Surrogate-model predictions

| Crystal | Symmetry | Case | Method | Result |
|---|---|---|---|---|
| beta-Ga₂O₃ | C2/m | oxygen–lithium defect pair (Oᵢ–Li_Ga) | ML-predicted HSE06 | binding energy (positive if they attract) (between neutral defects) 2.1 eV |
| ferroelectric orthorhombic HfO₂ | - | silicon–boron defect pair (Si_Hf–B_Hf) | estimated HSE06 | binding energy (positive if they attract) (B_Hf(0) + Si_Hf(+1) → B_Hf–Si_Hf(+1)) 1.04 eV |
| wurtzite ZnO | P63mc | F on O's site next to Si on Zn's site | ML-estimated HSE06 | binding energy (positive if they attract) (between neutral defects) -1.35 eV |
| bixbyite In2O3 | Ia-3 | Be on In's site next to interstitial Cu | surrogate HSE06 | binding energy (positive if they attract) (Be_In(-1) + Cu_i(+2) → Be_In–Cu_i(+1)) 1.92 eV |
| 4H-SiC | - | zinc–silver defect pair (Zn_Si–Ag_C) | ML-predicted HSE06 | binding energy (positive if they attract) (Ag_C(-2) + Zn_Si(-2) → Ag_C–Zn_Si(-4)) -1.11 eV |
| α-quartz SiO2 | P3221 | Ga on Si's site next to Sn on Si's site | ML-estimated HSE06 | binding energy (positive if they attract) (between neutral defects) 0.15 eV |
| HfZrO₄ | Pc | oxygen–germanium defect pair (Oᵢ–Ge_Zr), an ordered alloy | ML-estimated HSE06 | binding energy (positive if they attract) (Fermi level at the conduction band's bottom) 0.19 eV |